Surrogate-model predictions

h-boron nitride in P6₃/mmc, #194, complex of the C interstitial and the Cr interstitial; ML-estimated hybrid DFT (HSE06); binding energy (positive if they attract) (Fermi level at mid-gap) 2.93 eV